Output of a DFT surrogate

With ML-HSE06, we obtain for a substitutional germanium impurity at the arsenic site in skutterudite IrAs$_{3}$ (remark: further charges may be stable) a transition level below conduction band (0/-1) of 0.76 eV.